Surrogate-model predictions for materials that may not exist

When N substituting for Se in SnPSe [P2_1/c] is calculated with ML-DD-RSH-CAM (remark: further charges may be stable), the transition level above valence band (0/-1) is 0.00 eV.
We ran ML-r2SCAN+rVV10 with HSE06 band edges on Ru substituting for Hg in ordered Hg0.5Zn0.5Se [Pna2_1] (remark: further charges may be stable) and found that its transition level above valence band (0/-1) is 1.23 eV.
We ran ML-r2SCAN+rVV10 with HSE06 band edges on Sb substituting for S in Rb2S2 (rubidium sulfide) [P-62m] (remark: further charges may be stable) and found that its transition level above valence band (0/-1) is 2.03 eV.
We ran ML-DD-RSH-CAM on Al on Sr's site in Sr3Al17AgSe29 [P-1] (remark: further charges may be stable) and found that its transition level above valence band (0/-1) is 1.98 eV.
We ran ML-HSE06 hybrid DFT on Li on Zn's site in BeZn2P2 [I-42d] (remark: further charges may be stable) and found that its transition level above valence band (0/-1) is 0.00 eV.
When Se substituting for Be in Hg2BeTe3 (mercury beryllium telluride) [Cmc2_1] is calculated with ML-HSE06 hybrid DFT (remark: further charges may be stable), the transition level above valence band (0/-1) is 0.91 eV.
When Pt substituting for Cd in ordered Cd0.5Zn0.5Te [R3m] is calculated with ML-r2SCAN+rVV10 with HSE06 band edges (remark: further charges may be stable), the transition level above valence band (0/-1) is 0.89 eV.
When O substituting for N in AlN (aluminum nitride) [Fm-3m] is calculated with ML-r2SCAN with HSE06 band edges (remark: further charges may be stable), the transition level above valence band (0/-1) is 5.72 eV.
We ran ML-DD-RSH-CAM on F on S's site in Cu2B2SeS3 [C2] (remark: further charges may be stable) and found that its transition level above valence band (0/-1) is 2.28 eV.
We ran ML-r2SCAN+rVV10 with HSE06 band edges on As substituting for S in YPSe3S [P-1] (remark: further charges may be stable) and found that its transition level above valence band (0/-1) is 1.36 eV.
We ran ML-HSE06 hybrid DFT on an O vacancy defect in Sr6InAl(BO3)6 [R-3] (remark: further charges may be stable) and found that its transition level above valence band (0/-1) is 5.74 eV.
We ran ML-HSE06 hybrid DFT on Mg on Lu's site in LuOCl [P4/nmm] (remark: further charges may be stable) and found that its transition level above valence band (0/-1) is 0.67 eV.
When a Si-on-S antisite defect in Mg2SiS4 [Pnma] is calculated with ML-r2SCAN with HSE06 band edges (remark: further charges may be stable), the transition level above valence band (0/-1) is 2.61 eV.
We ran ML-r2SCAN+rVV10 with HSE06 band edges on Ag vacancy in Ag2HgGeTe2Se2 [C2] (remark: further charges may be stable) and found that its transition level above valence band (0/-1) is 0.03 eV.
We ran ML-r2SCAN with HSE06 band edges on a native N interstitial in Mg3MoN4 (magnesium molybdenum nitride) [Pmn2_1] (remark: further charges may be stable) and found that its transition level above valence band (0/-1) is 2.72 eV.
We ran ML-r2SCAN+rVV10 with HSE06 band edges on Ni on In's site in InGaAlSb3 [Imm2] (remark: further charges may be stable) and found that its transition level above valence band (0/-1) is 0.15 eV.
We ran ML-HSE06 hybrid DFT on At on Se's site in ZnAlAsSe [R3m] (remark: further charges may be stable) and found that its transition level above valence band (0/-1) is 2.40 eV.
When N on Te's site in Ag2ZnSiTe4 [Pc] is calculated with ML-DD-RSH-CAM (remark: further charges may be stable), the transition level above valence band (0/-1) is 0.02 eV.
When Li substituting for Zn in Ca5ZnO6 (calcium zinc oxide) [C2/m] is calculated with ML-HSE06 hybrid DFT (remark: further charges may be stable), the transition level above valence band (0/-1) is 0.49 eV.
When O substituting for N in Ca(N3)2 [P2_1/m] is calculated with ML-HSE06 hybrid DFT (remark: further charges may be stable), the transition level above valence band (0/-1) is 2.91 eV.
When F substituting for O in BaAu2O4 (barium gold oxide) [I4_1/a] is calculated with ML-r2SCAN with HSE06 band edges (remark: further charges may be stable), the transition level above valence band (0/-1) is 2.29 eV.
When Mn vacancy in Ca5MnS6 [C2/m] is calculated with ML-r2SCAN+rVV10 with HSE06 band edges (remark: further charges may be stable), the transition level above valence band (0/-1) is 0.80 eV.
We ran ML-HSE06 hybrid DFT on N on S's site in Zn4Se3S [R3m] (remark: further charges may be stable) and found that its transition level above valence band (0/-1) is 0.09 eV.
We ran ML-r2SCAN+rVV10 with HSE06 band edges on a Sb-on-Ga antisite defect in Gd4GaSbS9 [Aea2] (remark: further charges may be stable) and found that its transition level above valence band (0/-1) is 2.28 eV.